ML estimates (not calculations):

ML-r2SCAN+rVV10 with HSE06 band edges gives the hexagonal Li₃P(0001)/benitoite-type BaTiSi₃O₉(0001) heterojunction a valence offset (film less substrate) of 3.4 eV. ML-r2SCAN+U and HSE06 gives Ni3(PO4)2 (Cmce) an electronic permittivity of 3.4. ML-r2SCAN gives Ca₅TaZn₄Ga₄ (#1) a plasma frequency of 2.3 eV. ML-r2SCAN predicts that the (111) surface of Mg2WPt9 (P4/mmm) has a work function of 4.8 eV. ML-r2SCAN+rVV10 with HSE06 band edges predicts that a hydrogen interstitial in SrCuAlS₃ (#11) (in the growth that favours it most) (remark: further charges may be stable) has a formation energy with Fermi level in mid gap of 1.8 eV. ML-HSE06 predicts that Y12MgZnAs8S8 (P4/nmm) has an estimated band gap of 0.0 eV. ML-r2SCAN gives a PdGe/SiGe(001) Schottky junction an interface energy of 0.9 J/m². ML-HSE06, on the structure from r2SCAN+U predicts that BiTiO(AsO₄) (#2) has an electronic permittivity of 4.9. ML-r2SCAN with HSE06 band edges gives a ZrNi₂Ga/Si(111) Schottky junction (remark: this method failed a lab check) an electron barrier of 0.4 eV. ML-HSE06 predicts that CaSnTa₂O₈ (#15) has a static dielectric constant of 16. an ML model of a learned potential gives melt-quenched amorphous Ge₉Se₄₁S₅₀ (at.%) a density of 3.0 g/cm³. ML-r2SCAN gives Ca₂SrCu₂Sc₇ (#166) a bulk modulus of 40 GPa. ML-r2SCAN gives LuTi on amorphous HfSiO4 with 2 O/nm² between them (remark: a learned potential made the glass; this method failed a lab check) an effective work function of 3.7 eV. ML-r2SCAN gives a neutral oxygen vacancy in Sc₆GeO₅ (#12) (O-rich) a formation energy of 6.1 eV. ML-r2SCAN predicts that amorphous Ge29Sb15S17Se39 (remark: a learned potential made the glass) has a static dielectric constant of 17. ML-r2SCAN+rVV10 gives Tl₂PbCeF₈ (#4) a hole mass of 6 m_e.